formula & symmetry & case & theory & remark & result \\
\hline
orthorhombic Mn9Br2Cl16 & Pnnm & - & ML-r2SCAN+rVV10 & - & formation energy -1.61 eV/atom \\
RbMgH3 & P63/mmc & - & ML-HSE06 & - & predicted band gap 3.87 eV \\
tetragonal calcium yttrium fluoride (CaYF5) & P4 & yttrium-on-calcium antisite, at the chemical potential limit most favorable to the defect & ML-r2SCAN with HSE06 band edges & further charges may be stable & formation energy with Fermi level in mid gap -2.53 eV \\
triclinic calcium manganese beryllium arsenide (Ca8Mn15BeAs16) & P1 & - & ML-r2SCAN & - & bulk modulus 58 GPa \\
amorphous SiO2/HfO2 gate stack with 75% W–25% Sc oxide dipole layer & - & - & ML-r2SCAN & a learned potential made the glass; this method failed a lab check; the HfO2 is largely crystalline & threshold shift -0.156 V \\
monoclinic GdHgGaTiO6 & Pc & - & ML-r2SCANh & without LO-TO splitting & highest zone-center phonon frequency 747 cm-1 \\
trigonal CoGeMoSe6 & P3m1 & - & ML-r2SCAN+rVV10 & - & predicted band gap 0.00 eV \\
tetragonal SbS & I41/a & - & ML-HSE06 & - & predicted band gap 1.74 eV \\